Machine-learning estimates for materials that may not exist (not simulated directly).

We ran ML-r2SCAN+rVV10 and r2SCAN on SnBi2S4 (R-3m, rhombohedral) and found that its binding energy of the electron polaron is 23 meV.
We ran ML-r²SCAN on BaSrC4 (I4/mmm) and found that its binding energy of the electron polaron is 103 meV.
When GeAsN (P2_1, monoclinic) is calculated with ML-r2SCAN+rVV10 and r2SCAN, the binding energy of the electron polaron is 15 meV.
We ran ML-r²SCAN on Ga2BaAs2O7 (R32, rhombohedral) and found that its binding energy of the electron polaron is 240 meV.
When La4Hf3Ta4TiO24 (P-31m) is calculated with ML-r²SCAN, the binding energy of the electron polaron is 388 meV.
We ran ML-r²SCAN on RbNb(PO4)2 (C2/m) and found that its binding energy of the electron polaron is 339 meV.
When BaCdSi2Te6 (R3c) is calculated with ML-r2SCAN+rVV10 and r2SCAN, the binding energy of the electron polaron is 21 meV.
We ran ML-r²SCAN on Ca2YbNb3B6O18 (P21) and found that its binding energy of the electron polaron is 232 meV.